Surrogate-model predictions

compound	theory	remark	work of separation [J m-2]
Nb5Se4(110)/Tc(10-11)	ML-r2SCAN+rVV10	-	2.7
CoAl(110)/Hf5Al3N(10-10)	ML-r2SCAN+rVV10	-	3.7
Tl2O(0001)/hexagonal GaN(10-10)	ML-r2SCAN+rVV10	-	0.7
KF(100)/Si(110)	ML-r2SCAN+rVV10	-	0.5
CaO(100)/NaBr(110)	ML-r2SCAN+rVV10	-	0.4
HfGeO4(112) covered by Rh(001)	ML-r2SCAN+rVV10	this method failed a lab check: a work of adhesion's change between two substrates	2.1
Hf5Si3(10-10)/GaP(110)	ML-r2SCAN+rVV10	this method failed a lab check: work of separation	2.7
P42/mnm IrO2(100) on Pnma SrTa2O6(100)	ML-r2SCAN+rVV10	this method failed a lab check: work of separation	1.9